Approximate values: calculated results with some random noise added.

For the solute-vacancy binding energy (positive = attractive) for vacancy-mediated gold diffusion on the rhodium sublattice in fcc Rh, the approximate r2SCAN value is 0.22 eV.
If you need the change in electron barrier height (ΔΦB,n) for Se in a void of the film (site 3, with 3 Ti, 1 Ge and 3 Si as neighbours) at a contact of amorphous Ti0.50(Si,Ge)0.50 on Si0.5Ge0.5, sample 10, approximate HSE06 + SOC gives 0.0 eV.
Approximate r2SCAN (VASP, on a learned potential's structure, cutoff ev: 450, mesh ang: 32, semicore: True) puts the GB segregation energy E_seg per defect for a (10-14) GB in Ru (configuration 2) with interstitial C at site 1 at -1.62 eV.
Approximate r2SCAN 3D migration barrier for vacancy-mediated silicon diffusion on the gallium sublattice in zinc-blende GaP (2- charge state): about 2.65 eV.
With approximate r2SCAN, the unrelaxed work of separation for crystalline Ti on amorphous HfO2 with 2 O/nm² between them (remark: a learned potential made the glass) is 4.9 J m-2.
